Approximate values from a learned model for known or invented materials.

We ran ML-r²SCAN+rVV10 on the (1 1 2̄) surface plane of TiTeO₅ (C2/c) and found that its ionization energy is 7.7 eV.
We ran ML-r2SCAN on Mg₄Sn₂SeSI₈ (P6̄m2) and found that its m_h* is 0.7 mₑ.
When RbSr₂Ga₂AsP₂O₁₂ (P6₃/mmc) is calculated with ML-r2SCAN, the electronic dielectric constant is 2.9.
When Ba₃La₃YSe₈ (R3̄m) is calculated with ML-r²SCAN+rVV10, the E_form is -2.3 eV atom⁻¹.